Estimated by a model fitted to DFT

Crystal; Space group; Case; Functional; Remark; Result
Ge; -; hafnium diffusing interstitially, neutral; ML-HSE06 hybrid DFT; -; migration barrier 1.8 eV
zinc-blende SiGe; F-43m; Se on Ge's site next to interstitial H, an ordered alloy; surrogate HSE06 hybrid DFT; -; binding energy (Se(Ge)²⁺ + Hᵢ¹⁻ ⇌ (Se(Ge)–Hᵢ)¹⁺, energy released on pairing) 1.29 eV
TiO₂; P4₂/mnm, tetragonal; manganese diffusing interstitially, rutile, +3 charge state; ML-predicted HSE06 hybrid DFT; -; migration barrier 1.15 eV
c-BAs; -; F(As)-Asᵢ; ML-predicted HSE06 hybrid DFT; -; binding energy (F(As)⁰ + Asᵢ¹⁻ ⇌ (F(As)–Asᵢ)¹⁻, energy released on pairing) 2.76 eV
ZrO₂; P4₂/nmc, tetragonal; manganese diffusing interstitially, tetragonal, neutral; ML-predicted r2SCAN meta-GGA; -; migration barrier 1.61 eV
monoclinic Ga₂O₃; -; Al(Ga)-Mn(Ga); estimated HSE06 hybrid DFT; -; binding energy (Al(Ga)⁰ + Mn(Ga)⁰ ⇌ (Al(Ga)–Mn(Ga))⁰, energy released on pairing) 0.02 eV
wurtzite BeO; -; Cuᵢ-Naᵢ; ML-estimated HSE06 hybrid DFT; -; binding energy (neutral pair from neutral constituents, energy released on pairing) 3.02 eV
m-HfO₂; -; Re(Hf)-V(O); ML-estimated HSE06 hybrid DFT; -; binding energy (Re(Hf)³⁺ + V(O)²⁺ ⇌ (Re(Hf)–V(O))⁵⁺, energy released on pairing) -1.35 eV
alpha-quartz SiO₂; P3₂21, trigonal; F(O)-Feᵢ; ML-estimated HSE06 hybrid DFT; shallow levels aren't counted; E(2+/1+) - E_VBM 2.16 eV
molybdenite (MoS₂); P6₃/mmc, hexagonal; Cu(Mo)-P(S); ML-predicted HSE06 hybrid DFT; -; binding energy (Cu(Mo)⁰ + P(S)¹⁻ ⇌ (Cu(Mo)–P(S))¹⁻, energy released on pairing) 0.83 eV
Si; -; V(Si)-Crᵢ; ML-estimated HSE06 hybrid DFT; -; binding energy (V(Si)⁰ + Crᵢ¹⁺ ⇌ (V(Si)–Crᵢ)¹⁺, energy released on pairing) 2 eV
α-Al₂O₃; R3̄c, rhombohedral; Re(Al)-Zn(Al); ML-HSE06 hybrid DFT; -; binding energy (EF at midgap, energy released on pairing) 0.6 eV
cubic Sc₂O₃; -; S(O)-V(O); surrogate HSE06 hybrid DFT; shallow levels aren't counted; E(6+/4+) - E_VBM 0.62 eV
cubic Y2O3; Ia-3; C on O's site next to In on Y's site; surrogate HSE06 hybrid DFT; -; binding energy (C(O)⁰ + In(Y)⁰ ⇌ (C(O)–In(Y))⁰, energy released on pairing) 0.93 eV
InGaZnO4; P2/m; P on In's site next to Sn on Ga's site, an ordered alloy; ML-HSE06 hybrid DFT; -; binding energy (EF at the VBM, energy released on pairing) -0.47 eV
SrTiO₃; I4/mcm, tetragonal; fluorine diffusing interstitially, tetragonal, +1 charge state; surrogate HSE06 hybrid DFT; -; migration barrier 2.33 eV
AlN; -; La(Al)-Zn(Al); ML-predicted HSE06 hybrid DFT; shallow levels aren't counted; E_CBM - E(1+/0) 5.11 eV
sinoite (Si₂N₂O); -; F(O)-W(Si); surrogate HSE06 hybrid DFT; -; binding energy (F(O)¹⁺ + W(Si)²⁺ ⇌ (F(O)–W(Si))³⁺, energy released on pairing) -1.18 eV
rhombohedral LaAlO3; R-3c; P on La's site next to Re on La's site; ML-HSE06 hybrid DFT; -; binding energy (neutral pair from neutral constituents, energy released on pairing) 1.35 eV
GaN; -; Cd(Ga)-Nᵢ; estimated HSE06 hybrid DFT; -; binding energy (EF at the VBM, energy released on pairing) 1.76 eV
La₂O₃; P3̄m1, trigonal; bismuth diffusing interstitially, hexagonal, +1 charge state; surrogate HSE06 hybrid DFT; -; migration barrier 0.78 eV
4H-SiC; -; As(C)-Liᵢ; ML-predicted HSE06 hybrid DFT; -; binding energy (As(C)¹⁺ + Liᵢ¹⁻ ⇌ (As(C)–Liᵢ)⁰, energy released on pairing) 0.96 eV
BN; F4̄3m, cubic; germanium diffusing interstitially, zinc-blende, +2 charge state; surrogate HSE06 hybrid DFT; -; migration barrier 2.81 eV
C; Fd3̄m, cubic; B(C)-Feᵢ; surrogate HSE06 hybrid DFT; -; binding energy (B(C)¹⁻ + Feᵢ²⁺ ⇌ (B(C)–Feᵢ)¹⁺, energy released on pairing) 2.97 eV
wurtzite ZnO; P63mc; Be on Zn's site next to Cl on O's site; surrogate HSE06 hybrid DFT; -; binding energy (EF at the VBM, energy released on pairing) 0.28 eV
bixbyite In₂O₃; Ia3̄, cubic; Al(In)-Crᵢ; surrogate HSE06 hybrid DFT; -; binding energy (neutral pair from neutral constituents, energy released on pairing) 0.4 eV
zinc-blende ZnSe; F-43m; Si on Zn's site next to interstitial H; ML-HSE06 hybrid DFT; shallow levels aren't counted; E(3+/1+) - E_VBM 0.6 eV
LiTaO₃; R3c, rhombohedral; boron diffusing interstitially, rhombohedral, -1 charge state; ML-predicted r2SCAN meta-GGA; -; migration barrier 1.16 eV
GaAs; -; vacancy-assisted diffusion of substitutional phosphorus on arsenic sites, -2 charge state; ML-estimated r2SCAN meta-GGA; -; migration barrier 2.56 eV
zinc-blende InP; F-43m; Nb on In's site next to Ti on In's site; ML-estimated HSE06 hybrid DFT; shallow levels aren't counted; E(3+/2+) - E_VBM 0.41 eV
Y₃Al₅O₁₂; Ia3̄d, cubic; tungsten diffusing interstitially, garnet, +3 charge state; ML-estimated r2SCAN meta-GGA; -; migration barrier 1.46 eV
GaP; -; hafnium diffusing interstitially, +1 charge state; ML-r2SCAN meta-GGA; -; migration barrier 1.91 eV